Task: estimate the ML-r2SCAN with HSE06's shift result for amorphous Te22.3Ge8Nb1.7La1.3O66.7 (remark: a learned potential made the glass; this method failed a lab check).
Answer: predicted Tauc-plot optical bandgap 3.75 eV

Task: estimate the ML-r2SCAN+rVV10 result for Ba9Al6Si10Bi9P3 (P-1).
Answer: mh 0.87 mₑ

Q: What does ML-HSE give for LiHgAlCl6 (C2)?
A: The predicted Eg is 4.21 eV.

Q: What does ML-HSE give for a nickel-on-tungsten substitution (Ni_{W}) in GeW2S6 (Pm) (remark: further charges may be stable)?
A: The (0/−) thermodynamic transition level above the valence band edge is 0.50 eV.